Np4B4Br5 (space group C2/m); ML-r2SCAN+rVV10; bulk modulus: 32 GPa
ZnTe/Hg0.5625Zn0.4375Te on CdSe0.6875Te0.3125(001); ML-HSE06+SOC (remark: this method failed a lab check); electron barrier from the first layer into the second: -1.0 eV
monoclinic Lu6ThPdGe2W10 (space group Pm); ML-r²SCAN; shear modulus: 64 GPa
trigonal SrPbTeO6 (space group P312), neutral Sr vacancy (VSr), under strontium-rich conditions; ML-r²SCAN; defect formation energy: 12.4 eV
rhombohedral NbMnBe2 (space group R-3m); ML-PBEsol; bulk modulus: 172 GPa
monoclinic Li3CdTa4O12 (space group Pm); ML-r²SCAN; shear modulus: 94 GPa
tetragonal Mn3Se2Cl2 (space group P-4m2); ML-HSE06; energy of formation: -1.2 eV per atom
BaTi0.75Hf0.25O3/BaGe0.25Sn0.75O3 heterojunction, coherently strained to (001)-oriented PbSnO3; an ML model of a dielectric-dependent hybrid+SOC (remark: this method failed a lab check); electron barrier from the first layer into the second: -1.2 eV
Hf3Al3C5 (0001)/RbLuS2 (0001) Schottky contact; ML-r2SCAN+rVV10 with HSE06 band edges (remark: this method failed a lab check); electron barrier: 3.0 eV
TaS3 homobilayer; ML-r2SCAN+rVV10 (remark: this method failed a lab check); work of separation: 0.34 J/m²
Ba3Rh2Zn3 (space group Pnma); ML-PBEsol; resistivity at 300 K: 94 μΩ cm
tetragonal Cd4BeS5 (space group I-4), In substituting for Cd (InCd); ML-DD-RSH-CAM (remark: further charges may be stable); transition level above valence band (+1/0): 3.1 eV
AlPO4 (0001) on top of AlSb (111)B; ML-r2SCAN+rVV10 with HSE06 band edges; valence offset (film less substrate): -4.2 eV
orthorhombic Tl2Se2S (space group Imm2); ML-r2SCAN and r2SCAN+rVV10; electronic permittivity: 10
orthorhombic CdHgTe2 (space group Pbcn), C substituting for Te (CTe); ML-HSE06 (remark: further charges may be stable); transition level above valence band (0/-1): 0.7 eV
P21/m V2O5(001) on Ia-3 Pr2O3(100); ML-r2SCAN+rVV10 (remark: this method failed a lab check); work of separation: 0.8 J/m²